Surrogate-model predictions

Within surrogate HSE, a Be–Na defect pair (Be_C–Na_i) in 4H-SiC is found to have a binding energy (positive if they attract) (Fermi level at mid-gap) of 1.58 eV.
Within ML-estimated HSE, a Ti–K defect pair (Ti_Hf–K_i) in m-HfO2 is found to have a binding energy (positive if they attract) (Ti_Hf(-1) + K_i(+1) → Ti_Hf–K_i(0)) of 0.77 eV.